# Learned estimates of DFT results for real and hypothetical materials

Zn4Bi6O13 (space group Amm2, No. 38) by ML-r2SCAN meta-GGA → dimensionless Fröhlich hole–phonon coupling constant 4.3
SrCa5Se6 (space group P4/nmm, No. 129) by ML-r2SCAN+rVV10 and r2SCAN → dimensionless Fröhlich hole–phonon coupling constant 1.80
Ta2(SeO4)(TeO3)2 (space group C2/c, No. 15) by ML-r2SCAN meta-GGA → dimensionless Fröhlich hole–phonon coupling constant 4.6
Ba2CaZnTe4 (space group P2/m, No. 10) by ML-r2SCAN+rVV10 and r2SCAN → dimensionless Fröhlich hole–phonon coupling constant 1.70
InSCN (space group P21/c) by ML-r2SCAN+rVV10 and r2SCAN → dimensionless Fröhlich hole–phonon coupling constant 3.3
Li4CdV5O15Cl (space group P4, No. 75) by ML-r2SCAN meta-GGA → dimensionless Fröhlich hole–phonon coupling constant 6.4
ZrPb2O6 (space group P4_2/mnm, No. 136) by ML-r2SCAN meta-GGA → dimensionless Fröhlich hole–phonon coupling constant 2.44
ErNaW2O8 (space group P1, No. 1) by ML-r2SCAN meta-GGA → dimensionless Fröhlich hole–phonon coupling constant 6.3
Rb3TiRhF10 (space group P3, No. 143) by ML-r2SCAN meta-GGA → dimensionless Fröhlich hole–phonon coupling constant 30.8
Ag3CrO4F (space group P-43m, No. 215) by ML-r2SCAN meta-GGA → dimensionless Fröhlich hole–phonon coupling constant 2.09
AlInWO6 (space group Pc, No. 7) by ML-r2SCAN meta-GGA → dimensionless Fröhlich hole–phonon coupling constant 3.6
Sc4N2Te3 (space group Pnma, No. 62) by ML-r2SCAN+rVV10 and r2SCAN → dimensionless Fröhlich hole–phonon coupling constant 0.82
Mg2Sc2O5 (space group Ima2, No. 46) by ML-r2SCAN meta-GGA → dimensionless Fröhlich hole–phonon coupling constant 3.8
Ba3SrSb2O9 (space group R3m) by ML-r2SCAN meta-GGA → dimensionless Fröhlich hole–phonon coupling constant 8.6
BaSrAg2P2 (space group P-3m1, No. 164) by ML-r2SCAN+rVV10 and r2SCAN → dimensionless Fröhlich hole–phonon coupling constant 0.51
Al2AsP (space group I-42d, No. 122) by ML-r2SCAN meta-GGA → dimensionless Fröhlich hole–phonon coupling constant 0.35
LiPbInO4 (space group Imma, No. 74) by ML-r2SCAN meta-GGA → dimensionless Fröhlich hole–phonon coupling constant 4.0
Mg2Sn2AsSb3 (space group P2_1/m, No. 11) by ML-r2SCAN+rVV10 and r2SCAN → dimensionless Fröhlich hole–phonon coupling constant 0.180
SrZnSnO4 (space group Imma, No. 74) by ML-r2SCAN meta-GGA → dimensionless Fröhlich hole–phonon coupling constant 4.5
C4H8ClLiO2 (space group P2_12_12_1, No. 19) by ML-r2SCAN+rVV10 and r2SCAN → dimensionless Fröhlich hole–phonon coupling constant 8.9
C21H14N4 (space group P-1) by ML-r2SCAN meta-GGA → dimensionless Fröhlich hole–phonon coupling constant 2.16
NaLaO2 (space group P2_1/c, No. 14) by ML-r2SCAN meta-GGA → dimensionless Fröhlich hole–phonon coupling constant 5.3
AgZn2LaTe4 (space group I-42m) by ML-r2SCAN+rVV10 and r2SCAN → dimensionless Fröhlich hole–phonon coupling constant 0.74
TlCuHfS3 (space group I4/m, No. 87) by ML-r2SCAN meta-GGA → dimensionless Fröhlich hole–phonon coupling constant 2.36